Estimated by a model fitted to DFT

Crystal; Theory; Remark; Work of separation [J/m²]
CsAgO (110)/MgCl2 (0001); surrogate r2SCAN+rVV10; -; 0.22
ZrCoBi (110)/RbSmS2 (10-14); surrogate r2SCAN+rVV10; -; 1.09
fcc Co (100)/NiS (02-21); surrogate r2SCAN+rVV10; -; 2.75
ScSi (111)/α-W (110); surrogate r2SCAN+rVV10; -; 4.18
Fm-3m TbTe(100) on Fm-3m ZrC(100); surrogate r2SCAN+rVV10; -; 1.04
NbRu (111)/Ru5Si3 (110); surrogate r2SCAN+rVV10; -; 5.23
Nb2GaC (0001)/Co2Al9 (101); surrogate r2SCAN+rVV10; -; 4.38
ErAs (100)/NbO (100); surrogate r2SCAN+rVV10; -; 2.97
NdTe (100)/Ti8C5 (0001); surrogate r2SCAN+rVV10; -; 2.12
Cmcm YGe3(021) on I4/m Zr5Te4(110); surrogate r2SCAN+rVV10; -; 1.12
Fd-3m MgCu2(100) on P-31c Ti6O(10-10); surrogate r2SCAN+rVV10; -; 3.72
rock salt-structured ZrC (001) with an Ag (111) overlayer; surrogate r2SCAN+rVV10; this method has passed no lab check, and failed one on pairs that react; 1.57
KH (100)/SrO (100); surrogate r2SCAN+rVV10; -; 0.28
Cmcm BaPd(111) on Fm-3m Rh2P(111); surrogate r2SCAN+rVV10; -; 1.9
SiGe (110)/rhombohedral LaAlO3 (10-14); surrogate r2SCAN+rVV10; -; 2.24
I4/mmm In(001) on Pnma Ca2Sn(001); surrogate r2SCAN+rVV10; this method failed a lab check: work of separation; 1.15